Properties predicted by machine learning (not calculations).

We ran ML-HSE06 on orthorhombic NaCu3O2 [Pccn, orthorhombic] and found that its estimated band gap is 2.42 eV.

When Ag4SeF2 [P2/m] is calculated with ML-HSE06, the estimated band gap is 0.07 eV.

We ran ML-HSE06 on monoclinic MgPtB2O6 [C2/c, monoclinic] and found that its estimated band gap is 3.79 eV.

We ran ML-HSE06 on monoclinic Zr2SnO6 [Pc, monoclinic] and found that its estimated band gap is 4.89 eV.

When monoclinic Ta3Nb3Zn2O4 [C2/m, monoclinic] is calculated with ML-HSE06, the estimated band gap is 0.00 eV.

When rhombohedral CsCoGeSeS3 [R-3, rhombohedral] is calculated with ML-HSE06, the estimated band gap is 2.29 eV.

When orthorhombic RaSeF [Cmce, orthorhombic] is calculated with ML-HSE06, the estimated band gap is 2.26 eV.

When orthorhombic Li3VSe4 [Pmn21, orthorhombic] is calculated with ML-G0W0 with spin-orbit coupling, the estimated band gap is 2.66 eV.

We ran ML-HSE06 on orthorhombic MgGaF5 [C2221, orthorhombic] and found that its estimated band gap is 8.27 eV.

We ran ML-HSE06 on Rb3Mn2F9 [P-3m1] and found that its estimated band gap is 2.90 eV.

When monoclinic K5IF4 [C2/m, monoclinic] is calculated with ML-HSE06, the estimated band gap is 4.80 eV.

When triclinic Li8Be7HgSb8 [P-1, triclinic] is calculated with ML-G0W0 with spin-orbit coupling, the estimated band gap is 1.06 eV.

When rhombohedral Zn2Ga2S5 [R3m, rhombohedral] is calculated with ML-HSE06, the estimated band gap is 0.83 eV.

We ran ML-HSE06 on cubic Ti3Ba2O [P4132, cubic] and found that its estimated band gap is 0.00 eV.

We ran ML-PBE0 on triclinic Cr2InRhO6 [P1, triclinic] and found that its estimated band gap is 3.83 eV.

When tetragonal Zn2PbS4 [I-4, tetragonal] is calculated with ML-evGW0, the estimated band gap is 1.84 eV.